Machine-learning estimates for materials that may not exist.

* FrNaNp2MnH15 (Pnma), at 300 K: ML-r2SCAN isotopically pure lattice thermal conductivity 2.15 W/m-K
* CdMg4Se4S (Imm2), F on Se's site, in the growth that favours it most: ML-r2SCAN with HSE06 band edges (remark: further charges may be stable) formation energy (E_F = E_g/2) 1.17 eV
* Cmcm YGe(001) on Pm-3m BaMoO3(111): ML-r2SCAN+rVV10 (remark: this method failed a lab check) ideal work of separation 2.37 J/m2
* glassy Zr–Ca–O–N (26.1 at.% Zr, 16 at.% Ca, 37 at.% O and 20.8 at.% N): ML-r2SCAN+rVV10 (remark: a learned potential made the glass) tensile modulus 110 GPa
* Al5In2Sb3Te3S3 (Cm): ML-r2SCAN+rVV10 hole effective mass 0.53 m0
* Al2Ti4O11 (P-1): ML-r2SCAN+rVV10, quasi-harmonic to first order α_V/3 at 300 K (r2SCAN) 5.6 ppm/K
* Cd1 O3 Rb1 Sc1 (P2_1/c): ML-r2SCAN hole effective mass 3.03 m0
* As (R-3m), dilute Ca impurity: ML-r2SCAN+rVV10 solution enthalpy referenced to the pure solute element -1.08 eV
* Cd1 Ce2 Rb2 S6 (C2/m): ML-r2SCAN+rVV10 hole effective mass 3.05 m0
* Ba3V2O8(0001)/BeO(11-20) interface: ML-r2SCAN+rVV10 (remark: this method failed a lab check) ideal work of separation 0.68 J/m2
* Ba1 O7 Sc4 (C2/c), (31-1)-oriented surface: ML-r2SCAN E_ad of H using r²SCAN 0.72 eV
* P (Cmce), dilute Zn impurity: ML-r2SCAN+rVV10 solution enthalpy referenced to the pure solute element 0.55 eV
* amorphous SiO2/HfO2 with an oxide layer of 75% Po and 25% Ti: ML-r2SCAN (remark: a learned potential made the glass; this method failed a lab check; the HfO2 is largely crystalline) threshold voltage shift -0.826 V
* PbZrO3–KTaO3 heterointerface grown on NdScO3(001): an ML model of a dielectric-dependent hybrid+SOC (remark: this method failed a lab check) CBM of KTaO3 relative to PbZrO3 -0.57 eV
* bcc Cr, dilute Te impurity: ML-r2SCAN solution enthalpy referenced to the pure solute element 2.24 eV
* B1 Bi4 Rh4 Zr1 (Pc): ML-r2SCAN resistivity ρ at 300 K 60 micro-ohm cm
* melt-quenched amorphous MgPtP (atomic ratio Mg:Pt:P = 61:21:18): ML-r2SCAN (remark: a learned potential made the glass) density 5.04 g cm⁻³
* Fe1 Hf2 In1 (P4/mmm): ML-r2SCAN elastic shear modulus 53 GPa
* Au1 K1 S2 Te1 Zr1 (P4_2/n): ML-HSE06 estimated band gap 1.37 eV
* glassy Ta14.4Sc10.5Hf7.8O67.3: ML-r2SCAN (remark: a learned potential made the glass) static k value 19.5
* Mn1 O6 V2 (P-1), (1-11)-oriented surface: ML-r2SCAN γ_surf 0.57 J/m2
* La4 O9 Sr3 (R3): ML-r2SCAN+rVV10 elastic shear modulus 35.7 GPa
* Sr2Au4Zn2Ga (Pm): ML-r2SCAN estimated band gap 0.00 eV
* Ba12 O20 Sr1 (R-3): ML-HSE06 estimated band gap 3.66 eV
* Ba1 O31 Pb15 (P1): ML-r2SCAN electron band mass 0.224 m0
* Cu3SiO2(PO4)2 (P21/m), Cu and Si on each other's sites, charge: 0: ML-r2SCAN formation energy of a close antisite pair 3.18 eV
* amorphous Sc65S35 oxide: ML-HSE06 (remark: a learned potential made the glass) estimated band gap including tail states 5.35 eV
* CsTaTeO6 (R3): ML-r2SCAN incompressibility 81 GPa
* bilayer of FeBr3: ML-r2SCAN+rVV10 (remark: this method failed a lab check) W_sep 0.202 J/m2
* Cr1 Cu47 Ge16 (Cm): ML-r2SCAN elastic shear modulus 46.1 GPa
* HfMo2(110) on top of Ca3AsN(110): ML-r2SCAN+rVV10 with HSE06 band edges (remark: this method failed a lab check) n-type barrier height 0.61 eV
* HfN(100)/single-layer BiOCl junction: ML-r2SCAN+rVV10 unrelaxed work of separation W_sep 1.18 J/m2